triclinic W3Mg2Li12O17 in P-1 by ML-r²SCAN+rVV10 -> heat of formation -2.5 eV per atom
β-AlGaO3/β-Al0.75In0.5Ga0.75O3 heterojunction on a (010) β-Ga2O3 substrate by an ML model of a dielectric-dependent hybrid with spin–orbit coupling (remark: this method failed a lab check) -> hole barrier from β-AlGaO3 into β-Al0.75In0.5Ga0.75O3 0.0 eV
amorphous As27Sb12S61 by an ML model of a learned potential -> density ρ 3.3 g cm⁻³
tetragonal tin in I41/amd, dilute solid solution of niobium by ML-DFT (r2SCAN) -> enthalpy of dissolution of the solute from its elemental form 1.6 eV
Cd2HgTe3 in Cc, (010) surface by ML-BEEF-vdW, on RPBE's structures -> E_ads(H) from BEEF-vdW 1.2 eV
monoclinic GaZnPO in P2, V_P center by ML-r²SCAN with HSE06 band edges (remark: further charges may be stable) -> (0/-1) acceptor level above the valence band 1.1 eV
orthorhombic SbPSe3 in Pnma, N_Sb center by ML-r²SCAN with HSE06 band edges (remark: further charges may be stable) -> (+1/0) donor level above the valence band 0.1 eV
Hg0.5625Mg0.4375S/In0.25Ga0.75As heterojunction on a (001) GaAs substrate by ML-HSE06 with spin–orbit coupling (remark: this method failed a lab check) -> hole barrier from Hg0.5625Mg0.4375S into In0.25Ga0.75As -1.3 eV
film of MgEr on InGaP2(001) by ML-DFT (r2SCAN) -> areal energy density of the interface -2.0 J/m^2
orthorhombic magnesium nitrate(010) surface in Pca21 by ML-DFT (r2SCAN) -> ionisation energy 8.2 eV
orthorhombic Au3Ga2Ca18Ba in Pnma by ML-DFT (r2SCAN) -> incompressibility 23 GPa
amorphous Ta59Si20Al13Sc8 oxide by ML-DFT (r2SCAN) (remark: a learned potential made the glass) -> estimated band gap (tail states included) 3.8 eV
monoclinic Sc5GeO5(10-1) surface in C2/m by ML-DFT (r2SCAN) -> workfunction 2.8 eV
CaPtGe in C2/c by ML-DFT (r2SCAN) -> intrinsic resistivity at 300 K 39 micro-ohm cm
ZnBa5O6 in C2/m by ML-hybrid DFT (HSE06) -> electronic dielectric constant 3.8
Zr-Ca-O glass (cation ratio Zr:Ca = 93:7) by ML-r²SCAN+rVV10 (remark: a learned potential made the glass) -> Young's modulus (Y) 135 GPa